Estimates, from a fitted model

ML-estimated fundamental band gap [eV]
Bi$_{0.9}$Sb$_{0.1}$SeI 1.33
CsLi4Ge3F15 8.33
LiScSe$_{2}$ (#194) 2.13
AgGe3P3 1.31
CdH$_{3}$Rb 3.86
Ag$_{0.2}$Na$_{0.8}$I 4.17
Al$_{0.99}$Zn$_{0.01}$As$_{0.99}$Te$_{0.01}$ 2.22
Lu$_{2}$Cu$_{0.7}$Zn$_{0.3}$B$_{4}$O$_{10}$ 3.52
Cu$_{1.97}$Bi$_{0.03}$O 2.22
Nb2SnS6 0.99
Nd$_{0.4}$Bi$_{0.6}$AsO$_{4}$ 3.59
BaHg$_{0.8}$Cd$_{0.2}$GeSe$_{4}$ (#40) 2.43
Eu$_{0.001}$Ca$_{1.29}$Mg$_{0.709}$Si$_{2}$O$_{6}$ 7.81
CaZrO$_{0.18}$S$_{2.82}$ 2.22
HfO$_{1.6}$S$_{0.4}$ 4.34
BaInNaS$_{3}$ (#62) 3.08